Estimates for ideal, clean interfaces

ML-r2SCAN+rVV10 predicts that a film of ScRh3(100) [Pm-3m] on molybdenum disilicide (110) [I4/mmm] has a work of separation of 4.92 J/m².
ML-r2SCAN+rVV10 predicts that Pa-3 PtP2(100) on R-3 CaSnO3(01-12) has a work of separation of 1.75 J/m².
ML-r2SCAN+rVV10 predicts that Fm-3m YH2(110) on Pnma Sr3GeO(100) (remark: this method failed a lab check: work of separation) has a work of separation of 1.11 J/m².
ML-r2SCAN+rVV10 gives a film of holmium monosulfide (100) [Fm-3m] on tetrapalladium sulfide (001) [P-42_1c] a work of separation of 2.53 J/m².
ML-r2SCAN+rVV10 predicts that Pnma Ni3B(001) on R-3m RbTbSe2(10-11) (remark: this method failed a lab check: work of separation) has a work of separation of 1.22 J/m².
ML-r2SCAN+rVV10 gives a film of tantalum carbide (100) [Fm-3m] on TaRuSb(110) [F-43m] (remark: this method failed a lab check: work of separation) a work of separation of 2.23 J/m².
ML-r2SCAN+rVV10 predicts that a film of Ir4Si5(100) [P2_1/m] on platinum silicide (100) [Pnma] has a work of separation of 3.52 J/m².
ML-r2SCAN+rVV10 predicts that a film of TiRu(110) [Pm-3m] on Ag2BaSnS4(010) [I222] (remark: this method failed a lab check: work of separation) has a work of separation of 2.47 J/m².
ML-r2SCAN+rVV10 predicts that Fm-3m LaS(100) on Immm Li2PdO2(001) (remark: this method failed a lab check: work of separation) has a work of separation of 0.98 J/m².
ML-r2SCAN+rVV10 gives a film of niobium-tin(100) [Pm-3n] on AuSn(0001) [P6_3/mmc] a work of separation of 3.15 J/m².
ML-r2SCAN+rVV10 predicts that a film of cobalt monosilicide (110) [P2_13] on Ni3Ge(110) [Pm-3m] has a work of separation of 4.52 J/m².
ML-r2SCAN+rVV10 gives P-3m1 La2O2S(0001) on Fm-3m KI(100) a work of separation of 0.32 J/m².